Machine-learning estimates, not calculations

| formula | space group | system | theory | remark | result |
|---|---|---|---|---|---|
| InGaZnO4 | P2/m | As_O-Ta_Ga complex, an ordered alloy | surrogate HSE06 | shallow levels aren't counted | (+2/+1) level measured from the valence band maximum 1.32 eV |
| bixbyite Sc2O3 | - | Ti on Sc's site next to W on Sc's site | ML-estimated HSE06 | shallow levels aren't counted | E(-1/-2) − E_VBM 5.33 eV |
| β-Ga2O3 | - | C-for-O substitution neighboring the vanadium interstitial | estimated HSE06 | shallow levels aren't counted | E(+5/+3) - E_VBM 1.52 eV |
| wurtzite GaN | - | nearest-neighbour pair of substitutional Cu on the Ga site and a single Ni interstitial | ML-estimated HSE06 | shallow levels aren't counted | ε(-1/-2) above the valence band maximum 3.05 eV |
| C | Fd-3m | Be_i-Cl_i complex | ML-HSE06 | shallow levels aren't counted | energy of the +1/0 transition above the valence band top 3.24 eV |
| rutile SnO2 | P42/mnm | Ti on Sn's site next to Ti on Sn's site | ML-predicted HSE06 | shallow levels aren't counted | +1/0 level relative to the VBM 0.61 eV |
| wurtzite AlN | - | complex of oxygen at a nitrogen site and a potassium interstitial | ML-estimated HSE06 | shallow levels aren't counted | ε(+2/0) above the valence band maximum 4.15 eV |
| anatase TiO2 | I41/amd | single Mg atom replacing Ti and a single Nb atom replacing Ti on neighbouring sites | ML-estimated HSE06 | shallow levels aren't counted | position of the +1/-1 level above the VBM 1.07 eV |
| zinc-blende SiGe | - | P_Ge substitutional defect adjacent to the As_Ge substitutional defect, an ordered alloy | surrogate HSE06 | shallow levels aren't counted | +1/0 charge-state transition energy above the VBM 0.98 eV |
| baddeleyite (ZrO2) | - | W at a site normally held by Zr immediately neighbouring one Li atom in an interstitial position | ML-estimated HSE06 | shallow levels aren't counted | thermodynamic +2/+1 level above the valence band 3.32 eV |
| bulk hexagonal BN | - | Ga on N's site next to Zn on B's site | ML-estimated HSE06 | shallow levels aren't counted | thermodynamic +3/+1 level above the valence band 0.83 eV |
| rock-salt MgO | - | Sr-on-Mg substitution as a nearest neighbour of Zn occupying one Mg site | ML-HSE06 | shallow levels aren't counted | E(+2/+1) − E_VBM 0.02 eV |
| HfZrO4 | Pc | Ga substituting for Hf paired with a Be atom at an interstitial site, an ordered alloy | ML-predicted HSE06 | shallow levels aren't counted | thermodynamic -1/-3 level above the valence band 5.24 eV |
| monoclinic HfO2 | - | K at a site normally held by Hf as a nearest neighbour of one Li atom in an interstitial position | ML-estimated HSE06 | shallow levels aren't counted | position of the +1/0 level above the VBM 0.85 eV |
| zinc-blende GaAs | - | first-neighbour pair formed by Ga occupying one As site and one W atom in place of a host Ga atom | ML-predicted HSE06 | shallow levels aren't counted | 0/-1 level relative to the VBM 0.93 eV |
| wurtzite ZnO | P63mc | 1NN complex of the Zn vacancy with an extra Cr atom between lattice sites | ML-HSE06 | shallow levels aren't counted | +2/+1 thermodynamic level (from VBM) 0.34 eV |